Estimates, from a fitted model

Columns: ML-estimated band gap [electron volts]; ML-estimated characteristic Debye temperature [K]
Fe0.57GeMg0.43N2 = 2.2, 570
Al0.03Zn0.9Sb0.1Te0.97 = 1.7, 220
GaSbTe0.15 = 0.69, 260
S2Pb = 1.1, 210
PbReO4 = 2.8, 200
Na3Co2ICl6 = 3.3, 200
Pr2Be2ZrO7 = 5.2, 530
As(BrO3)3 = 4.1, 230